Estimates for ideal, clean interfaces

Crystal & Method & Remark & Work of separation W$_{sep}$ [J/m²] \\
\hline
film of CaCN$_{2}$ (01$\bar{1}$2) (R$\bar{3}$m) on YAlO$_{3}$ (100) (Pnma) & ML-estimated r2SCAN+rVV10 & - & 1.6 \\
film of Yb (110) (Fm$\bar{3}$m) on NaMgF$_{3}$ (001) (Pnma) & ML-estimated r2SCAN+rVV10 & this method failed a lab check: work of separation & 0.7 \\
film of RbCaF$_{3}$ (110) (Pm$\bar{3}$m) on Cu$_{3}$TaSe$_{4}$ (110) (P$\bar{4}$3m) & ML-estimated r2SCAN+rVV10 & - & 0.6 \\
film of InGaAs$_{2}$ (112) (P$\bar{4}$m2) [zincblende (110)] on Pb$_{2}$OClF (010) (Cmme) & ML-estimated r2SCAN+rVV10 & - & 0.5 \\